Machine-learning estimates (not calculations):

| crystal | symmetry | system | method | vacuum work function [eV] |
|---|---|---|---|---|
| Ti3Pt7 | C2/m | (201) surface | ML-r²SCAN | 4.76 |